Estimates, from a fitted model

compound | ML-estimated Debye temperature θ_D [K]
PO3 = 372
Mo4Ga20.43S0.57 = 268
Ta0.05Ti0.95B1.97 = 1136
Sr2Cr3V2O2 = 362
Rh2TaB2 = 328
Os4NbSb12 = 277
Fe3Zr4O3 = 398
Gd2As3Pd = 257